Output of a DFT surrogate for real and hypothetical materials.

| formula | space group | theory | K0 [GPa] |
|---|---|---|---|
| Hf3Ni8Pt2W6Au3 | Cmmm | ML-r2SCAN | 233 |